Estimated by a model fitted to DFT

## 4H-SiC, P–Zr defect pair (P_C–Zr_C)
estimated HSE06 results
remark: shallow levels aren't counted
(3+/2+) charge transition level above the VBM: 0.5 eV

## Ga2 O3 in C2/m, No. 12, migration of the As_Ga–V_Ga pair, β-phase, singly negative
ML-HSE06 results
migration barrier: 3.23 eV

## ferroelectric orthorhombic HfO2, Ag–Cr defect pair (Ag_Hf–Cr_i)
surrogate HSE06 results
remark: shallow levels aren't counted
(4-/5-) charge transition level below the CBM: 0.27 eV

## zinc-blende SiGe in F-43m, Br on Si's site next to interstitial N, an ordered alloy
ML-estimated HSE06 results
binding energy of the complex (positive if bound) for Br_Si^+ + N_i^- → (Br_Si–N_i)^0: 1.04 eV

## rutile GeO2 in P42/mnm, No. 136, Sc–N defect pair (Sc_Ge–N_i)
estimated HSE06 results
binding energy of the complex (positive if bound) for Sc_Ge^- + N_i^0 → (Sc_Ge–N_i)^-: 0.4 eV

## wurtzite ZnO in P63mc, No. 186, Ga–Si defect pair (Ga_Zn–Si_O)
surrogate HSE06 results
binding energy of the complex (positive if bound) for Ga_Zn^+ + Si_O^2+ → (Ga_Zn–Si_O)^3+: -0.87 eV

## N4 Si3 in P63/m, No. 176, Ta_i migration, β-phase, net charge 0
estimated r2SCAN results
migration barrier: 1.12 eV

## zinc-blende GaP, Ag–Ge defect pair (Ag_Ga–Ge_Ga)
surrogate HSE06 results
binding energy of the complex (positive if bound) for neutral defects: 2.38 eV

## wurtzite GaN in P63mc, Be on Ga's site next to Nb on Ga's site
ML-estimated HSE06 results
remark: shallow levels aren't counted
(+/0) charge transition level above the VBM: 2.56 eV

## monoclinic ZrO2 in P21/c, No. 14, Fe–Hf defect pair (Fe_Zr–Hf_Zr)
estimated HSE06 results
binding energy of the complex (positive if bound) for Fe_Zr^2- + Hf_Zr^0 → (Fe_Zr–Hf_Zr)^2-: 0.02 eV

## zinc-blende GaAs, N–Mn defect pair (N_As–Mn_i)
surrogate HSE06 results
remark: shallow levels aren't counted
(+/0) charge transition level above the VBM: 0.88 eV

## Ge in Fd-3m, No. 227, Co_i migration, diamond-cubic, triply positive
ML-HSE06 results
migration barrier: 0.8 eV

## sphalerite (ZnS), Mn–P defect pair (Mn_Zn–P_Zn)
ML-estimated HSE06 results
remark: shallow levels aren't counted
(0/-) charge transition level above the VBM: 2.41 eV

## theta-Al2O3, C–Ga defect pair (C_Al–Ga_Al)
estimated HSE06 results
remark: shallow levels aren't counted
(-/2-) charge transition level above the VBM: 6.09 eV

## Hf1 O4 Zr1 in Pc, No. 7, Be–W defect pair (Be_Zr–W_Zr), ordered mixed crystal
surrogate HSE06 results
remark: shallow levels aren't counted
(3+/2+) charge transition level above the VBM: 0.6 eV

## 2H-MoS2 in P63/mmc, Cl on S's site next to Fe on Mo's site
ML-HSE06 results
binding energy of the complex (positive if bound) for EF at the VBM: 0.11 eV

## h-BN in P63/mmc, No. 194, Sn–C defect pair (Sn_B–C_i)
surrogate HSE06 results
remark: shallow levels aren't counted
(-/3-) charge transition level above the VBM: 5.46 eV

## Y3Al5O12 in Ia-3d, Cr migration by the interstitial mechanism, garnet, charge +3
estimated r2SCAN results
migration barrier: 1.21 eV

## c-Si, Se–Cu defect pair (Se_Si–Cu_i)
ML-predicted HSE06 results
binding energy of the complex (positive if bound) for EF at the CBM: 0.78 eV

## CuAu-I ordered InGaAs2, F–Nb defect pair (F_As–Nb_In), ordered mixed crystal
ML-estimated HSE06 results
binding energy of the complex (positive if bound) for neutral defects: 0.68 eV

## CdTe in F-43m, In migration by the interstitial mechanism, zinc-blende, charge +3
ML-predicted r2SCAN results
migration barrier: 1.01 eV

## C in Fd-3m, No. 227, In–P defect pair (In_C–P_C)
ML-HSE06 results
binding energy of the complex (positive if bound) for In_C^0 + P_C^+ → (In_C–P_C)^+: -0.9 eV

## alpha-quartz SiO2 in P3221, No. 154, S–C defect pair (S_O–C_i)
ML-predicted HSE06 results
binding energy of the complex (positive if bound) for S_O^0 + C_i^- → (S_O–C_i)^-: 0.97 eV

## SnO in P4/nmm, W migration by the interstitial mechanism, tetragonal, charge +4
ML-predicted r2SCAN results
migration barrier: 1.3 eV

## zircon (ZrSiO4), C–Sn defect pair (C_Zr–Sn_Si)
estimated HSE06 results
binding energy of the complex (positive if bound) for C_Zr^0 + Sn_Si^0 → (C_Zr–Sn_Si)^0: 0.95 eV

## Ga1 In1 O4 Zn1 in P2/m, No. 10, Hf–La defect pair (Hf_In–La_Ga), ordered mixed crystal
ML-predicted HSE06 results
binding energy of the complex (positive if bound) for Hf_In^+ + La_Ga^+ → (Hf_In–La_Ga)^2+: 0 eV

## cubic GaSb, C–H defect pair (C_Sb–H_i)
estimated HSE06 results
binding energy of the complex (positive if bound) for EF at midgap: 1.33 eV

## zircon-type HfSiO4, Al–Sc defect pair (Al_Si–Sc_Hf)
ML-predicted HSE06 results
remark: shallow levels aren't counted
(+/0) charge transition level above the VBM: 0.26 eV

## antiferrodistortive SrTiO3, N–W defect pair (N_O–W_Ti)
ML-predicted HSE06 results
binding energy of the complex (positive if bound) for N_O^- + W_Ti^+ → (N_O–W_Ti)^0: 0.19 eV